Approximate values from a learned model for known or invented materials:

1. RaAuH3 (space group C2/c), (11-2) surface: ML-r²SCAN+rVV10 surface energy 0.47 J/m²
2. tetragonal Nb3Cu2Pb2 (space group #123), (105) surface plane: ML-r2SCAN meta-GGA surface energy 0.97 J/m²
3. zincblende magnesium telluride, (210) surface plane: ML-r²SCAN+rVV10 surface energy 0.65 J/m²
4. Nb2Fe3Co (space group P63/mmc), (30-31) surface: ML-r2SCAN meta-GGA surface energy 2.74 J/m²
5. triclinic Na4SnP6O18 (space group #1), (100) surface plane: ML-r²SCAN+rVV10 surface energy 0.43 J/m²
6. orthorhombic Sr2BeO3 (space group #44), (011) surface plane: ML-r2SCAN meta-GGA surface energy 0.77 J/m²
7. orthorhombic Sc3CO2 (space group #63), (010) surface plane: ML-r²SCAN+rVV10 surface energy 1.32 J/m²
8. tetragonal BaAg2Si2 (space group #129), (110) surface plane: ML-r2SCAN meta-GGA surface energy 0.74 J/m²
9. tetragonal SrCa2Zn2 (space group #127), (111) surface plane: ML-r2SCAN meta-GGA surface energy 0.61 J/m²
10. Ca6Cr4Sn5O20 (space group C2221), (110) surface: ML-r²SCAN+rVV10 surface energy 1.36 J/m²
11. AlSbO3 (space group R3m), (21-31) surface: ML-r2SCAN meta-GGA surface energy 1.07 J/m²
12. rhombohedral CdIn4As4S (space group #160), (11-20) surface plane: ML-r2SCAN meta-GGA surface energy 0.53 J/m²